Rough figures, taken from calculations and perturbed at random.

Turning to a PbO/MoSeS heterobilayer, the approximate r²SCAN+rVV10 with HSE06 band edges electron barrier from the lower sheet into the upper amounts to about 1.86 eV.
For a BiTeI/HfNCl heterobilayer, the approximate r²SCAN+rVV10 with HSE06 band edges electron barrier from the lower sheet into the upper is -0.5 eV.
The entry for a HfSe₂/HfSSe heterobilayer records the approximate r²SCAN+rVV10 with HSE06 band edges electron barrier from the lower sheet into the upper as about -0.4 eV.
The entry for a ZrNI/HfS₂ heterobilayer records the approximate r²SCAN+rVV10 with HSE06 band edges electron barrier from the lower sheet into the upper as 0.89 eV.
As for an In2Se3-tet/HfS₃ heterobilayer, the electron barrier from the lower sheet into the upper with approximate r²SCAN+rVV10 with HSE06 band edges comes out at about 1.25 eV.
For a LaOBr/WSi₂N₄ heterobilayer, the electron barrier from the lower sheet into the upper expected from approximate r²SCAN+rVV10 with HSE06 band edges is about 0.5 eV.
